Estimated by a model fitted to DFT

crystal; space group; case; theory; remark; result
AlN; -; complex of a tantalum dopant on an aluminum site and a nitrogen self-interstitial; surrogate DFT-HSE06; -; binding energy (positive if they attract) (between neutral defects) 3.52 eV
TiO2; I41/amd; Ba migration by the vacancy mechanism, anatase, on Ti's site, paired with a vacancy of Ti, charge -6; estimated DFT-r2SCAN; -; migration barrier 2.6 eV
sapphire (Al₂O₃); -; complex of a calcium dopant on an aluminum site and a gallium dopant on an oxygen site; surrogate DFT-HSE06; shallow levels aren't counted; transition level below conduction band (+5/+4) 8.11 eV
Si; -; complex of tellurium on a lattice site and beryllium in an interstitial position; ML-predicted DFT-HSE06; -; binding energy (positive if they attract) (Te_Si(+1) + Be_i(0) → Te_Si–Be_i(+1)) 0.73 eV
4H-SiC; -; complex of a magnesium dopant on a silicon site and a niobium dopant on a carbon site; surrogate DFT-HSE06; shallow levels aren't counted; transition level above valence band (+1/0) 0.87 eV
InP; -; complex of a zirconium dopant on an indium site and chromium in an interstitial position; ML-estimated DFT-HSE06; -; binding energy (positive if they attract) (Zr_In(+1) + Cr_i(+1) → Zr_In–Cr_i(+2)) -0.18 eV
CuAu-I ordered InGaAs2; P-4m2; Sn on Ga's site next to a vacancy of In, an ordered alloy; ML-DFT-HSE06; shallow levels aren't counted; transition level above valence band (-1/-2) 0.52 eV
HfO₂; Pca2₁; complex of a molybdenum dopant on a hafnium site and a tungsten dopant on a hafnium site; ML-estimated DFT-HSE06; -; binding energy (positive if they attract) (Mo_Hf(-2) + W_Hf(-3) → Mo_Hf–W_Hf(-5)) -0.09 eV
CaF2; Fm-3m; Si migration by the vacancy mechanism, fluorite-type, on Ca's site, paired with a vacancy of Ca, charge -2; surrogate DFT-r2SCAN; -; migration barrier 1.7 eV
wurtzite GaN; P63mc; interstitial K next to interstitial Ni; estimated DFT-HSE06; -; binding energy (positive if they attract) (K_i(+1) + Ni_i(+2) → K_i–Ni_i(+3)) -0.81 eV
diamond (C); -; complex of oxygen on a lattice site and chlorine in an interstitial position; surrogate DFT-HSE06; -; binding energy (positive if they attract) (between neutral defects) 4.46 eV
2H-MoS2; P63/mmc; F on S's site next to interstitial Cr; estimated DFT-HSE06; shallow levels aren't counted; transition level above valence band (+2/+1) 0.09 eV
Si3N4; P63/m; I migration by the vacancy mechanism, β-phase, on N's site, paired with a vacancy of N, charge -1; ML-predicted DFT-HSE06; -; migration barrier 5.12 eV
rhombohedral LaAlO₃; -; Cuᵢ diffusion, neutral; surrogate DFT-r2SCAN; -; migration barrier 1.21 eV
monoclinic Ga₂O₃; -; gallium divacancy; ML-estimated DFT-HSE06; shallow levels aren't counted; transition level above valence band (-3/-4) 2.5 eV
CdTe; F-43m; Sb migration by the interstitial mechanism, zinc-blende, charge 0; surrogate DFT-r2SCAN; -; migration barrier 0.54 eV
zinc-blende Si₀.₅Ge₀.₅; -; complex of an antimony dopant on a germanium site and a germanium self-interstitial, ordered alloy; ML-estimated DFT-HSE06; -; binding energy (positive if they attract) (between neutral defects) 0.15 eV
GaSb; -; complex of a titanium dopant on a gallium site and an antimony self-interstitial; surrogate DFT-HSE06; -; binding energy (positive if they attract) (Ti_Ga(+1) + Sb_i(0) → Ti_Ga–Sb_i(+1)) 0.37 eV
2H-WSe₂; P6₃/mmc; complex of a sulfur dopant on a selenium site and carbon in an interstitial position; ML-predicted DFT-HSE06; shallow levels aren't counted; transition level above valence band (+2/+1) 0.67 eV
InGaZnO4; P2/m; La on In's site next to Mn on In's site, an ordered alloy; surrogate DFT-HSE06; shallow levels aren't counted; transition level above valence band (+1/0) 0.92 eV
cuprite Cu₂O; -; Siᵢ diffusion, neutral; estimated DFT-r2SCAN; -; migration barrier 0.66 eV
Si2N2O; Cmc21; C on N's site next to Li on Si's site; ML-estimated DFT-HSE06; shallow levels aren't counted; transition level above valence band (0/-1) 1.98 eV
ZrSiO4; I41/amd; Ca on Si's site next to Te on O's site; ML-estimated DFT-HSE06; -; binding energy (positive if they attract) (Ca_Si(0) + Te_O(0) → Ca_Si–Te_O(0)) 3.5 eV
Ge; -; complex of potassium in an interstitial position and nitrogen in an interstitial position; ML-DFT-HSE06; shallow levels aren't counted; transition level above valence band (+2/+1) 0.02 eV
cubic Sc₂O₃; -; complex of a boron dopant on a scandium site and a missing scandium atom; ML-predicted DFT-HSE06; -; binding energy (positive if they attract) (B_Sc(0) + v_Sc(-3) → B_Sc–v_Sc(-3)) 0.71 eV
alpha-quartz SiO2; P3221; Fe on Si's site next to Ga on Si's site; surrogate DFT-HSE06; shallow levels aren't counted; transition level above valence band (-1/-2) 3.65 eV
C-type Y₂O₃; -; complex of a boron dopant on an yttrium site and a zirconium dopant on an yttrium site; ML-DFT-HSE06; -; binding energy (positive if they attract) (Fermi level at the conduction band's bottom) 0.32 eV
zircon-type HfSiO₄; -; oxygen-vacancy-assisted migration of oxygen-site sulfur, -2 charge state; ML-DFT-r2SCAN; -; migration barrier 4.44 eV
ordered Hf₀.₅Zr₀.₅O₂; Pc; complex of a sulfur dopant on an oxygen site and a tantalum dopant on a hafnium site, ordered alloy; surrogate DFT-HSE06; -; binding energy (positive if they attract) (between neutral defects) 0.42 eV
bixbyite In2O3; Ia-3; Ta on In's site next to interstitial C; ML-estimated DFT-HSE06; shallow levels aren't counted; transition level above valence band (+6/+4) 1.04 eV
ZnO; -; Agᵢ diffusion, +2 charge state; surrogate DFT-r2SCAN; -; migration barrier 0.51 eV
α-quartz GeO₂; -; Mnᵢ diffusion, +3 charge state; ML-estimated DFT-HSE06; -; migration barrier 0.35 eV